EuIr2Pt3 (P6/mmm) is characterized by an ML-estimated lattice constant a of 5.838 Å.